Within ML-r2SCAN+rVV10, triclinic B₅H₉N₂NaO₆ [P1̄, #2] is found to have a Debye-averaged speed of sound of 3.17 km/s.
hexagonal Mg₁₂Zr₁₈Ag₅Ru₅ [P6₃/mmc, #194] was studied in ML-r²SCAN, where its Debye-averaged speed of sound equals 2.87 km/s.
Within ML-r²SCAN, tetragonal Bi₅Pd₂Pt [I4/mmm, #139] is found to have a Debye-averaged speed of sound of 1.34 km/s.
triclinic C₁₇H₁₉IrOS [P1̄, #2] was studied in ML-r2SCAN+rVV10, where its Debye-averaged speed of sound equals 1.79 km/s.
Within ML-r2SCAN+rVV10, rhombohedral Sr₄PtTe₃ [R3̄c, #167] is found to have a Debye-averaged speed of sound of 2.25 km/s.
Within ML-r²SCAN, rhombohedral Sc₁₀Ti₃AlZn₃In₃ [R3m, #160] is found to have a Debye-averaged speed of sound of 3.45 km/s.
tetragonal CaIrPtGa₂ [I4̄m2, #119] was studied in ML-r²SCAN, where its Debye-averaged speed of sound equals 2.43 km/s.
Within ML-r²SCAN, orthorhombic Sc₂Mn₄Zn₇Ga₂Sn [Amm2, #38] is found to have a Debye-averaged speed of sound of 3.04 km/s.
monoclinic IrCuZn [C2/m, #12] was studied in ML-r²SCAN, where its Debye-averaged speed of sound equals 2.50 km/s.
FLiAl3 [Pnma] was studied in ML-r²SCAN, where its Debye-averaged speed of sound equals 4.32 km/s.
hexagonal Nb₂CoGa₃ [P6₃/mmc, #194] was studied in ML-r²SCAN, where its Debye-averaged speed of sound equals 3.87 km/s.
Within ML-r²SCAN, Ga28Ru36Pt2W7 [P3] is found to have a Debye-averaged speed of sound of 3.31 km/s.
tetragonal Sc₃HfCu₄ [P4/mmm, #123] was studied in ML-r²SCAN, where its Debye-averaged speed of sound equals 2.87 km/s.
Within ML-r²SCAN, tetragonal TiCrZn [I4₁/amd, #141] is found to have a Debye-averaged speed of sound of 3.39 km/s.
tetragonal LaAuZn₃ [I4mm, #107] was studied in ML-r²SCAN, where its Debye-averaged speed of sound equals 1.63 km/s.
orthorhombic Be₂Ga₁₀Ge₃Se₈S₁₂ [Ama2, #40] was studied in ML-r²SCAN, where its Debye-averaged speed of sound equals 2.65 km/s.
RhSc4S8 [C2/m] was studied in ML-r²SCAN, where its Debye-averaged speed of sound equals 3.71 km/s.
Within ML-r²SCAN, monoclinic ZrTaNiGa₂ [C2/m, #12] is found to have a Debye-averaged speed of sound of 3.31 km/s.
Within ML-r²SCAN, orthorhombic Sr₄NbV₃In₈ [I222, #23] is found to have a Debye-averaged speed of sound of 2.45 km/s.
rhombohedral Mg₄Se₃S [R3m, #160] was studied in ML-r²SCAN, where its Debye-averaged speed of sound equals 2.77 km/s.
tetragonal Ta₃Mo₃O₄ [P4mm, #99] was studied in ML-r²SCAN, where its Debye-averaged speed of sound equals 3.59 km/s.
Within ML-r2SCAN+U, monoclinic K₄Ti₉O₂₀ [C2, #5] is found to have a Debye-averaged speed of sound of 3.98 km/s.
Within ML-r2SCAN+rVV10, Ba2Zn [P-3m1] is found to have a Debye-averaged speed of sound of 1.50 km/s.
Within ML-r²SCAN, Hf3Sc2Nb7Pt [P-6m2] is found to have a Debye-averaged speed of sound of 2.42 km/s.
Within ML-r²SCAN, NbRh6Pt2 [C2/m] is found to have a Debye-averaged speed of sound of 3.44 km/s.
Within ML-r²SCAN, RhPtSi2 [Pmc21] is found to have a Debye-averaged speed of sound of 3.43 km/s.
Within ML-r²SCAN, hexagonal Sr₂GaNi₁₀Mo₂ [P6̄m2, #187] is found to have a Debye-averaged speed of sound of 3.05 km/s.
Within ML-r2SCAN+rVV10, tetragonal Hf₂S [P4/nmm, #129] is found to have a Debye-averaged speed of sound of 2.69 km/s.
Within ML-r2SCAN+rVV10, monoclinic SOCl₂ [P2₁/c, #14] is found to have a Debye-averaged speed of sound of 1.81 km/s.
Within ML-r2SCAN+rVV10, hexagonal Ba₂Ag₂SbN [P6̄m2, #187] is found to have a Debye-averaged speed of sound of 2.34 km/s.
monoclinic Na₃Ni(CO₃)(AsO₄) [P2₁/m, #11] was studied in ML-r2SCAN+U, where its Debye-averaged speed of sound equals 3.13 km/s.
tetragonal GaCu₁₉AgPt₁₅Au [I4̄2d, #122] was studied in ML-r²SCAN, where its Debye-averaged speed of sound equals 2.22 km/s.